These calculated values have been blurred a little, so none is exact.

For a system consisting of Se in a void on the film side of the a-Hf0.50Si0.50/Si interface (sample 4, site 3, coordinated by 2 Hf and 5 Si), the approximate r2SCAN (VASP, relaxed, force limit: 0.01, spin orbit: False) segregation energy from the bulk is about -0.35 eV.
Based on approximate r2SCAN (VASP, unrelaxed, cells: 2, k points: 3, spin: False), the segregation energy from the bulk for substitutional As on Si site 1 of plane 4, with 4 Si nearest neighbors, in sample 1 of an amorphous Co0.50Si0.50 contact to Si is estimated at about -0.80 eV.
Using approximate HSE06 + SOC, we find that the segregation energy from the bulk for substitutional C on Si site 3 (3 Co and 2 Si neighbors) in layer 1 of the a-Co0.50Si0.50/Si interface (sample 4) is about 1.1 eV.
Turning to substitutional B on Si site 4 (2 Hf and 4 Si neighbors) in layer 2 of the a-Hf0.50Si0.50/Si interface (sample 3), the approximate r2SCAN (VASP, unrelaxed, k points: 4, spin orbit: False) segregation energy from the bulk amounts to about -1.28 eV.
The approximate HSE06 (VASP, unrelaxed, k points: 2) number for the segregation energy from the bulk of substitutional As on Si site 1 of plane 4, with 4 Si nearest neighbors, in sample 14 of an amorphous Ti0.50Si0.50 contact to Si is -0.35 eV.
What does approximate HSE06 (VASP, unrelaxed) give for the segregation energy from the bulk of substitutional B on Si site 2 of plane 4, with 4 Si nearest neighbors, in sample 22 of an amorphous Ti0.50Si0.50 contact to Si? -0.28 eV.
For a system consisting of indium incorporated in the film on the Si site surrounded by 5 Ti and 3 Si atoms (site 10) in wide sample 6 of silicon contacted with amorphous Ti0.50Si0.50, the approximate HSE06 (Ansatz, unrelaxed, spin orbit: False) segregation energy from the bulk is about -0.50 eV.
The entry for In substituting for Ge in atomic layer 1 (site 7, coordinated by 3 Ti, 2 Ge and 1 Si) in wide sample 3 of the interface between Si0.5Ge0.5 and amorphous Ti0.50(Si,Ge)0.50 records the approximate r2SCAN (VASP, unrelaxed) segregation energy from the bulk as -1.46 eV.
